Output of a DFT surrogate for materials that may not exist

We ran an ML model of a dielectric-dependent hybrid with spin–orbit coupling on the interface of PbTiO3 with BaxPb1−xTiO3 (x = 0.5), strained to KTaO3 (001) (remark: this method failed a lab check) and found that its valence-band offset (first layer minus the second layer) is 0.25 eV. When the interface of BaxCa1−xHfO3 (x = 0.5) with SrZrO3, strained to NdScO3 (001) is calculated with an ML model of a dielectric-dependent hybrid with spin–orbit coupling (remark: this method failed a lab check), the valence-band offset (first layer minus the second layer) is 0.02 eV. When the interface of CaZrO3 with SrSnxTi1−xO3 (x = 0.75), strained to KNbO3 (001) is calculated with an ML model of a dielectric-dependent hybrid with spin–orbit coupling (remark: this method failed a lab check), the valence-band offset (first layer minus the second layer) is 0.00 eV. When the interface of SrHfO3 with SrSnO3, strained to BiScO3 (001) is calculated with an ML model of a dielectric-dependent hybrid with spin–orbit coupling (remark: this method failed a lab check), the valence-band offset (first layer minus the second layer) is 0.17 eV. When β-Al1.25Ga0.75O3/β-Al0.5In0.25Ga1.25O3 on β-Al1.5In0.25Ga0.25O3(010) is calculated with an ML model of a dielectric-dependent hybrid with spin–orbit coupling (remark: this method failed a lab check), the valence-band offset (first layer minus the second layer) is -0.20 eV. When the interface of β-Al0.5In0.25Ga1.25O3 with β-(AlxGa1−x)2O3 (x = 0.375), strained to β-Al0.25In0.25Ga1.5O3 (010) is calculated with an ML model of a dielectric-dependent hybrid with spin–orbit coupling (remark: this method failed a lab check), the valence-band offset (first layer minus the second layer) is 0.06 eV. When SrHf0.5Ti0.5O3/PbHf0.25Ti0.75O3 on SrSnO3(001) is calculated with an ML model of a dielectric-dependent hybrid with spin–orbit coupling (remark: this method failed a lab check), the valence-band offset (first layer minus the second layer) is -1.17 eV. We ran an ML model of a dielectric-dependent hybrid with spin–orbit coupling on β-Al1.5In0.25Ga0.25O3/β-Al0.75In0.5Ga0.75O3 on β-Al1.25Ga0.75O3(010) (remark: this method failed a lab check) and found that its valence-band offset (first layer minus the second layer) is -0.30 eV. When the interface of β-AlGaO3 with β-AlInxGa1−xO3 (x = 0.5), strained to β-Ga2O3 (001) is calculated with an ML model of a dielectric-dependent hybrid with spin–orbit coupling (remark: this method failed a lab check), the valence-band offset (first layer minus the second layer) is -0.17 eV. We ran an ML model of a dielectric-dependent hybrid with spin–orbit coupling on the interface of SrSnO3 with LaScO3, strained to PbSn0.5Ti0.5O3 (001) (remark: this method failed a lab check) and found that its valence-band offset (first layer minus the second layer) is -0.74 eV. When the interface of Ba0.5Sr0.5Zr0.25Ti0.75O3 with YScxIn1−xO3 (x = 0.25), strained to LSAT (001) is calculated with an ML model of a dielectric-dependent hybrid with spin–orbit coupling (remark: this method failed a lab check), the valence-band offset (first layer minus the second layer) is -0.02 eV. We ran an ML model of a dielectric-dependent hybrid with spin–orbit coupling on the interface of β-(AlxGa1−x)2O3 (x = 0.125) with β-Ga2O3, strained to β-Al1.25In0.25Ga0.5O3 (010) (remark: this method failed a lab check) and found that its valence-band offset (first layer minus the second layer) is 0.03 eV. We ran an ML model of a dielectric-dependent hybrid with spin–orbit coupling on Ca0.5Pb0.5ZrO3/Sr0.5Pb0.5HfO3 on Ba0.5Pb0.5SnO3(001) (remark: this method failed a lab check) and found that its valence-band offset (first layer minus the second layer) is 0.19 eV. We ran an ML model of a dielectric-dependent hybrid with spin–orbit coupling on the interface of β-Al1.5In0.25Ga0.25O3 with β-Al1.25In0.25Ga0.5O3, strained to β-Al1.25In0.25Ga0.5O3 (010) (remark: this method failed a lab check) and found that its valence-band offset (first layer minus the second layer) is -0.05 eV. We ran an ML model of a dielectric-dependent hybrid with spin–orbit coupling on PbTiO3/KNb0.5Sb0.5O3 on Ba0.5Ca0.5GeO3(001) (remark: this method failed a lab check) and found that its valence-band offset (first layer minus the second layer) is 1.77 eV. We ran an ML model of a dielectric-dependent hybrid with spin–orbit coupling on the interface of β-Al0.5In0.25Ga1.25O3 with β-AlInxGa1−xO3 (x = 0.25), strained to β-Al0.75Ga1.25O3 (010) (remark: this method failed a lab check) and found that its valence-band offset (first layer minus the second layer) is 0.20 eV. We ran an ML model of a dielectric-dependent hybrid with spin–orbit coupling on PbTiO3/La0.5Y0.5Al0.75Sc0.25O3 on CaZrO3(001) (remark: this method failed a lab check) and found that its valence-band offset (first layer minus the second layer) is 1.23 eV. When the interface of LaAlxIn1−xO3 (x = 0.5) with KxAg1−xNbO3 (x = 0.5), strained to SrSnO3 (001) is calculated with an ML model of a dielectric-dependent hybrid with spin–orbit coupling (remark: this method failed a lab check), the valence-band offset (first layer minus the second layer) is -0.48 eV. When PbHfO3/KTaO3 on SrHf0.5Ge0.5O3(001) is calculated with an ML model of a dielectric-dependent hybrid with spin–orbit coupling (remark: this method failed a lab check), the valence-band offset (first layer minus the second layer) is 0.98 eV. When CaZr0.75Sn0.25O3/PbSnO3 on Sr0.5Pb0.5ZrO3(001) is calculated with an ML model of a dielectric-dependent hybrid with spin–orbit coupling (remark: this method failed a lab check), the valence-band offset (first layer minus the second layer) is -1.01 eV. When the interface of KNbO3 with KTaxNb1−xO3 (x = 0.75), strained to BaHf0.25Ti0.75O3 (001) is calculated with an ML model of a dielectric-dependent hybrid with spin–orbit coupling (remark: this method failed a lab check), the valence-band offset (first layer minus the second layer) is 0.14 eV. When KTaO3/Ba0.5Pb0.5ZrO3 on Sr0.5Pb0.5Hf0.75Sn0.25O3(001) is calculated with an ML model of a dielectric-dependent hybrid with spin–orbit coupling (remark: this method failed a lab check), the valence-band offset (first layer minus the second layer) is -0.57 eV. When the interface of β-(AlxGa1−x)2O3 (x = 0.125) with β-Ga2O3, strained to β-Al1.5In0.5O3 (010) is calculated with an ML model of a dielectric-dependent hybrid with spin–orbit coupling (remark: this method failed a lab check), the valence-band offset (first layer minus the second layer) is 0.03 eV. We ran an ML model of a dielectric-dependent hybrid with spin–orbit coupling on the interface of Ca0.5Pb0.5Zr0.5Hf0.5O3 with SrHfO3, strained to Ba0.5Ca0.5Hf0.75Ge0.25O3 (001) (remark: this method failed a lab check) and found that its valence-band offset (first layer minus the second layer) is 1.50 eV. When the interface of CaSnO3 with LaxBi1−xInO3 (x = 0.5), strained to BaTiO3 (001) is calculated with an ML model of a dielectric-dependent hybrid with spin–orbit coupling (remark: this method failed a lab check), the valence-band offset (first layer minus the second layer) is -1.55 eV. When the interface of LaxY1−xLuO3 (x = 0.5) with BaxPb1−xZrO3 (x = 0.5), strained to BaSn0.25Ti0.75O3 (001) is calculated with an ML model of a dielectric-dependent hybrid with spin–orbit coupling (remark: this method failed a lab check), the valence-band offset (first layer minus the second layer) is -0.04 eV. When the interface of PbSnxTi1−xO3 (x = 0.75) with AgSbO3, strained to LaGaO3 (001) is calculated with an ML model of a dielectric-dependent hybrid with spin–orbit coupling (remark: this method failed a lab check), the valence-band offset (first layer minus the second layer) is 0.09 eV. We ran an ML model of a dielectric-dependent hybrid with spin–orbit coupling on the interface of BaxSr1−xTiO3 (x = 0.5) with BaxCa1−xTiO3 (x = 0.5), strained to KTaO3 (001) (remark: this method failed a lab check) and found that its valence-band offset (first layer minus the second layer) is 0.09 eV. We ran an ML model of a dielectric-dependent hybrid with spin–orbit coupling on the interface of KxNa1−xNbO3 (x = 0.5) with LaAlxIn1−xO3 (x = 0.75), strained to Sr0.5Pb0.5Zr0.25Sn0.75O3 (001) (remark: this method failed a lab check) and found that its valence-band offset (first layer minus the second layer) is 0.26 eV. We ran an ML model of a dielectric-dependent hybrid with spin–orbit coupling on PbZr0.25Hf0.75O3/LaScO3 on SrSnO3(001) (remark: this method failed a lab check) and found that its valence-band offset (first layer minus the second layer) is 0.83 eV. When the interface of NaSbO3 with Ba0.5Pb0.5Hf0.25Ge0.75O3, strained to K0.5Ag0.5NbO3 (001) is calculated with an ML model of a dielectric-dependent hybrid with spin–orbit coupling (remark: this method failed a lab check), the valence-band offset (first layer minus the second layer) is -1.22 eV. When the interface of SrxPb1−xTiO3 (x = 0.5) with BaTixGe1−xO3 (x = 0.75), strained to SrSnO3 (001) is calculated with an ML model of a dielectric-dependent hybrid with spin–orbit coupling (remark: this method failed a lab check), the valence-band offset (first layer minus the second layer) is 0.79 eV.